Values estimated by a neural network for materials that may not exist (not first-principles results):

Formula, Space group, System, Theory, Remark, Result
Ca2ZnAs2, Cmc21, Zn-site Li, ML-DFT-HSE06, further charges may be stable, charge-state transition level (0/-) referenced to the VBM 0.00 eV
Zr2GaAu4, I4/mmm, -, ML-DFT-r2SCAN, -, predicted energy gap 0.00 eV